Estimates, from a fitted model

Columns: ML-estimated band gap [eV]; ML-estimated formation enthalpy per atom [eV/atom]; ML-estimated Debye temperature [K]; ML-estimated thermal conductivity λ [W/m·K]; ML-estimated volume per atom [Å³]
Si(SO3)2, 6.8 -1.77 389 5.5 13.46
Zn0.4Pt0.6I2, 1.6 -0.42 126 1.1 33.8
ZnBi2GeS5, 1.5 -0.49 217 0.78 23.6
SnCu2GeSe4, 1.2 -0.32 229 1.6 23.4
monoclinic Cd0.97Co2Hg0.03Se4 (C2/m), 0.59 -0.42 250 2.1 19.67
Gd2S2.76O0.24, 2.7 -2.49 278 1.3 21.8
Ga2Se0.2Te2.8, 1.1 -0.55 197 1.6 30.7
SrLa2CuO5, 2.1 -2.99 383 2.4 14.41
LiGa0.15In0.85Te2, 1.8 -0.70 177 2.5 31.6
Cs0.95Rb0.05YHgSe3, 2.5 -1.40 158 0.58 30.7
orthorhombic Mg0.3Mn0.7GeN2 (Pna2_1), 2.7 -0.52 563 9 11.90
Sr2Ag2C3O9, 4.1 -1.85 308 1.1 13.12
Fd-3m Lu2Zr0.1Sn1.9O7, 4.8 -2.91 482 2.1 12.36
K2BaV4O12, 2.8 -2.56 307 1.5 16.74
MoRe0.005S1.995, 1.8 -0.99 306 80 17.66
Li0.06Zn0.8Ge1.2Ga0.94N3, 3.2 -0.49 598 16 11.58
Cu3Sb0.93Sn0.07S4, 0.9 -0.31 300 3.1 19.66
K2SMo3O12, 3.2 -1.97 277 1.6 15.17
Lu0.67O4Pr0.33V, 3.5 -3.13 393 5.9 13.61
ZnCuF4, 4.5 -2.25 392 2.9 11.36
monoclinic K0.9Rb0.1EuSiS4 (P2_1), 1.7 -1.55 220 1.3 25.0
WS1.7Se0.3, 2.0 -0.86 256 52 18.23
CuCl1.8F0.2, 2.3 -0.83 192 1.3 21.1
Ca2Ti0.92Mo0.08O3F2, 3.3 -3.62 467 2.7 12.96
La4PdSe6O19, 2.8 -2.02 278 1.8 15.85
Ge3Lu2S6, 1.7 -1.18 260 1.4 22.0
KNbTi2O7, 3.4 -3.03 457 1.7 13.57
Ba0.75Sr0.25ClF, 7.8 -3.63 262 1.4 22.5
PtI3.95Br0.05, 0.78 -0.17 121 1.0 34.7
CeBe1.4Mg0.6H7Pd, 1.6 -0.39 406 3.6 9.48
Na2Si3O7, 6.8 -2.94 601 3.2 11.92
Ba5Mg0.95Zn0.05Ga6Se15, 2.5 -1.45 205 0.67 28.2